ML-DFT-r2SCAN gives V6Ti5Mo [P4mm, tetragonal] a reflectivity at 650 nm of 52.4 %. ML-DFT-r2SCAN gives TiZn7Cu25Si3 [P4/mmm, tetragonal] a light transmittance τv of a 10 nm layer of 28.5 %. ML-DFT-r2SCAN predicts that CaMg3Cu3 [P63/m, hexagonal] has a DOS at the Fermi level of 0.402 per eV per atom. ML-DFT-HSE06 gives Gd2SiF2 [P-3m1, trigonal] an optical index n of 3.24. ML-r2SCAN+rVV10 predicts that Fr2PtI2Br4 [I4/mmm, tetragonal] has an energy offset of the second conduction band from the first of 0.91 eV. ML-r2SCAN+rVV10 shifted to the HSE06 gap gives Sr4N2BrCl [R-3m] a RI at 589 nm (polarization ⊥ c) of 2.21. ML-DFT-r2SCAN gives Ti3Be4Mo10C9 [R3, rhombohedral] a universal anisotropy index A^U of 0.069. ML-DFT-r2SCAN predicts that Sr2GaIrO6 [P21/c, monoclinic] has an energy difference from the first conduction band to the next with the same spin of 0.01 eV. ML-DFT-r2SCAN predicts that Ta2CrPt6 [P6/mmm, hexagonal] has an Im ε_inter at ħω = 3 eV of 24.5. ML-DFT-r2SCAN predicts that CuNiGe4As3 [C2/m, monoclinic] has a wavelength of the dip in reflectivity of 518 nm. ML-DFT-r2SCAN predicts that cadmium metaarsenate [C2/c, monoclinic] has a phonon free energy at 50 K of 73.3 meV per atom. ML-DFT-r2SCAN predicts that HfV2Ge2 [I4/mmm, tetragonal] has a reflectivity at 633 nm of 53.7 %. ML-DFT-r2SCAN gives ScGaN2 [Pmc21, orthorhombic] a maximum polar-mode LO frequency ωLO of 768 cm^-1. ML-DFT-r2SCAN gives GeIrMn2 [P4mm, tetragonal] a reflectance at the local minimum of the reflection spectrum of 47.4 %. ML-DFT-r2SCAN gives Ca10InAs3Pt25 [Fdd2, orthorhombic] a second-order elastic constant C12 of 103 GPa. ML-r2SCAN shifted to the HSE06 gap+SOC predicts that K4La3BiTe8 [R-3m, rhombohedral] has an index of refraction n for 589 nm light of 3.35.